Surrogate-model predictions

Nb4AlC3 (0001) [P63/mmc] on PtSe2 (0001) [P-3m1] by ML-r2SCAN+rVV10 => ideal work of separation (W_sep) 2.28 J m-2
Be (10-10) [P63/mmc] on HfS2 (0001) [P-3m1] by ML-r2SCAN+rVV10 (remark: this method failed a lab check: work of separation) => ideal work of separation (W_sep) 0.54 J m-2
Fm-3m Pd(110) on P-3m1 Er2O2Se(0001) by ML-r2SCAN+rVV10 (remark: this method failed a lab check: work of separation) => ideal work of separation (W_sep) 1.45 J m-2
NiAl (110) bonded to Pb-terminated PbTiO3 (100) by ML-r2SCAN+rVV10 (remark: this method failed a lab check: a work of adhesion's change between two substrates) => separation work 1.1 J m-2
ZnAs (010) [Pbca] on CaMoO4 (001) [I41/a] by ML-r2SCAN+rVV10 => ideal work of separation (W_sep) 0.43 J m-2
R-3 NiTiO3(10-11) on Fd-3m ZnAl2S4(100) by ML-r2SCAN+rVV10 => ideal work of separation (W_sep) 1.13 J m-2
SrSn (001) [Cmcm] on Cu3AsS4 (010) [Pmn21] by ML-r2SCAN+rVV10 (remark: this method failed a lab check: work of separation) => ideal work of separation (W_sep) 1.46 J m-2
Pnnm CuSe2(010) on P63mc AlN(10-10) by ML-r2SCAN+rVV10 (remark: this method failed a lab check: work of separation) => ideal work of separation (W_sep) 1.2 J m-2